Compound & Symmetry & Case & Method & Result \\
\hline
AsCuO2 & R-3m, No. 166 & temp. 300 K & ML-r2SCAN & heat-capacity-weighted mean anharmonic linewidth relative to frequency (%) 4.15 \\
Zn4Rh3 & R-3, No. 148 & - & ML-r2SCAN & spectral reflectance R(λ) at 633 nm 56.4 % \\